Estimates only: a machine-learned model predicted what each named method would give, and no value below is a calculation or measurement. Some random noise has been added.

For Co(0001) deposited over 1.1e15 atoms/cm² of N on Ga2O3(100) (β-gallia structure) (remark: not checked against measurements), estimated r2SCAN gives the relaxed work of separation as about 0.1 J/m².
Note on Co(0001)/α-cristobalite-type SiO2(101) with an amount of H equivalent to 0.12 ML between film and substrate (remark: this method failed a lab check: a work of adhesion's change between two substrates): relaxed work of separation (cost per unit area of detaching the film, with the impurity on the more favourable face) with estimated r2SCAN+rVV10 is 0.3 J/m2.
Applied to Ga-ended 211 MAX-type Ti2GaC(0001) covered first with 7.0 atoms of O per square nanometre and then with Pt(111) (remark: this method has passed no lab check, and failed one on pairs that react), estimated r2SCAN+rVV10 gives the impurity-modified work of separation as 3.78 J/m².
Estimated work of separation (relaxed separated slabs minus the joined interface, per unit area, with the impurity on its preferred side) for Cu3Au(111) on ZrO2(101) (tetragonal zirconia structure) with 4.4 atoms/nm² of Cl where the two meet (remark: not checked against measurements) (estimated r2SCAN): 0.24 J/m2.
As for Ag(111) on SrO-ended cubic perovskite-type SrTiO3(001) with Ti at a coverage of 0.42 ML trapped beneath the film (remark: this method failed a lab check: a work of adhesion's change between two substrates), the separation energy per unit area (after relaxation, impurity kept on the side that minimizes the energy) with estimated r2SCAN+rVV10 comes out at 2.1 J/m².
Going by estimated r2SCAN+rVV10, the relaxed work of separation for the W(110)/Si-ended FeSi-type CoSi(111) stack with 13.1 C atoms per square nanometre between the layers (remark: this method has passed no lab check, and failed one on pairs that react) should be 2.58 J/m².
